* trigonal YFe3RhAs12 (P31m): ML-DFT (r2SCAN) hole effective mass m_p* 1.5 m₀
* rhombohedral Ba2LaV2Cu7S9 (R3m): ML-DFT (r2SCAN) hole effective mass m_p* 2.6 m₀
* monoclinic MgRu2Te5 (P2_1/c): ML-r²SCAN+rVV10 hole effective mass m_p* 0.9 m₀
* triclinic HfTiO4 (P-1): ML-r²SCAN+U hole effective mass m_p* 3.0 m₀